Approximate values from a learned model for known or invented materials (not first-principles results)

compound, symmetry, method, interband ε2 (1.25 eV)
Hf₂TaZnN, #123, ML-DFT (r2SCAN), 25.4
Sr₃Al₃Si₂, #63, ML-DFT (r2SCAN), 15.0
Pd8Y2Sb, P4/mmm, ML-DFT (r2SCAN), 28.6
YCaCu₂Zn₂, #5, ML-DFT (r2SCAN), 25.8
MoMg₂Ni, #8, ML-DFT (r2SCAN), 27.3
Mo₆C₂OS₃, #12, ML-DFT (r2SCAN), 28.6
Sc4TaVGe2, Immm, ML-DFT (r2SCAN), 26.4
MgNiZn, #74, ML-DFT (r2SCAN), 22.9
Sc₃MnZn₄Co₄Pd₄, #71, ML-DFT (r2SCAN), 30.9
Ba₅P₂F, #55, ML-DFT (r2SCAN), 4.99
LaSc, #63, ML-DFT (r2SCAN), 40.3
HfAgGe, I4/mmm, ML-DFT (r2SCAN), 20.9
AgCoRuTe, #216, ML-DFT (r2SCAN), 27.1
La₆Pt₄Sn₃, #10, ML-DFT (r2SCAN), 25.8
Mg₈Ga₁₄AgAs₈, #123, ML-DFT (r2SCAN), 33.8
BaDyIn₉Ga₃Co₄Sn₂, #139, ML-DFT (r2SCAN), 35.1